Predictions of a model fitted to DFT for real and hypothetical materials (not first-principles results).

With ML-HSE06, we obtain for the N_B defect in Mg8B5N10Cl (No. 74) (remark: further charges may be stable) a transition level above valence band (+1/0) of 2.0 eV.
Calculations on EuDy7Ni7Ge23 (Cmmm) with ML-r2SCAN yield a bulk modulus of 102 GPa.
With ML-r2SCAN+U, we obtain for Ba2SrNi3O9 (No. 167) a hole mass of 5 m_e.
With ML-r2SCAN, we obtain for amorphous SiO2/HfO2 with a mixed-oxide dipole layer (50% Cs, 50% In) (remark: a learned potential made the glass; this method failed a lab check; the HfO2 is largely crystalline) a threshold shift of -1.26 V.